compound & space group & theory & modulus of rigidity (G) [GPa] \\
\hline
Be3 Ni2 Pt5 V12 & Imm2 & ML-r²SCAN & 105 \\